ML estimates (not first-principles results)

Calculations on K2CaCl6 [C2/m, #12] with ML-r2SCAN+rVV10 yield a hole mass of 3.7 m_e.
With ML-r2SCAN meta-GGA, we obtain for Sc6AlGa12Cu3Ru2 [Cm, #8] an estimated E_gap of 0.00 eV.
Calculations on RbNa2Ge2Br7 [Imm2] with ML-r2SCAN and r2SCAN+rVV10 yield an εs of 20.6.
Calculations on Tb2Ni2Zn [Immm, #71] with ML-r2SCAN meta-GGA yield a modulus of elasticity in shear of 32.3 GPa.
Calculations on K2HfMo3Se6S2(011) [Pmmn, #59] with ML-r2SCAN meta-GGA yield a surface energy of 0.56 J m-2.
With an ML model of a dielectric-dependent hybrid + SOC, we obtain for the junction between β-AlxIn1−xGaO3 (x = 0.75) and β-(AlxGa1−x)2O3 (x = 0.75) grown on β-Al0.5In0.25Ga1.25O3(010) (remark: this method failed a lab check) a conduction-band offset (β-Al1.5Ga0.5O3 minus β-Al0.75In0.25GaO3) of 0.92 eV.
With ML-r2SCAN+rVV10, we obtain for Te14H14Zn [P-1, #2] an estimated E_gap of 0.99 eV.
Calculations on Ca3Cu3Sc4O12 [I4/mcm, #140] with ML-r2SCAN+U yield an E_f of -2.87 eV per atom.